Approximate values from a learned model (not calculations).

Compound  Space group  Theory  Remark  Result
junction between AlₓGa₁₋ₓSb (x = 0.3125) and InₓAl₁₋ₓAs (x = 0.375), coherently strained to (110)-oriented ZnS₀.₁₂₅Te₀.₈₇₅  -  ML-HSE06+SOC  this method failed a lab check  hole barrier from the first layer into the second 0.90 eV
amorphous Si87Ba9Pt4 oxynitride with 65% N  -  ML-r²SCAN+rVV10  a learned potential made the glass  formation energy -1.69 eV/atom
BaYPdSe₃(001)  P2₁/m  ML-r²SCAN+rVV10  -  surface energy 0.58 J/m²
Mg₅AlCrCoIr₂(120)  Pmm2  ML-r2SCAN  -  surface energy 1.36 J/m²
amorphous CoHfSiB alloy (atomic ratio Co:Hf:Si:B = 71:9:3:17)  -  ML-r2SCAN  a learned potential made the glass  formation energy -0.07 eV/atom
Pd6Sn2Te  P-62m  ML-r2SCAN  -  plasma frequency 4.39 eV
Ac₂BiO₂  Cmcm  ML-r²SCAN+rVV10  -  energy of formation -2.90 eV per atom
Sr2TiTa2WO12  P3  ML-HSE06  -  estimated band gap 5.13 eV